Estimates, from a fitted model

Columns: ML-estimated dielectric constant; ML-estimated bandgap [electronvolts]; ML-estimated total thermal conductivity [W/m·K]; ML-estimated formation enthalpy [eV/atom]; ML-estimated high-frequency dielectric constant
CaIr0.8Rh0.2O3 | 15.8 0.20 3.34 -1.94 9.0
samarium yttrium cobalt oxide Sm₂Y₃CoO₉ | 17.7 2.5 1.82 -3.44 4.26
calcium barium oxide Ca₃BaO₄ (Fm3̄m, no. 225) | 17.2 5.5 4.53 -3.16 3.56
Sr₂DyNbEu₀.₀₀₃₆Ce₀.₀₁₄₄O₆.₀₄ | 29.6 3.8 2.28 -3.41 4.22
Ca₃SbAlO₃ | 13.8 2.3 2.93 -2.70 5.6
calcium gadolinium tantalum oxide Ca₂GdTaO₆ | 27.4 4.8 2.33 -3.49 4.20
ZnTeO₄ | 12.0 3.3 10.7 -1.38 3.92
terbium vanadium oxide TbV₂O₄ | 13.0 0.75 5.2 -3.01 5.1